Estimates, from a fitted model

Columns: ML-estimated fundamental band gap [eV]; ML-estimated formation enthalpy [eV/atom]
In3AgTe4.5O0.5: 0.74, -0.43
Sr₂HgS₃: 2.6, -1.67
GdGa₂FO₄ [P4/mmm, no. 123]: 5.0, -2.91
Sb₂Se₂.₆₁S₀.₃₉: 1.2, -0.25
Tb₆LuTlO₁₂: 3.5, -3.48
CuCSN₀.₉₅O₀.₀₅Br₀.₀₁: 3.8, 0.14
BaTeS₂: 1.8, -1.25
Si₀.₇₅Ge₀.₂₅C: 2.9, -0.25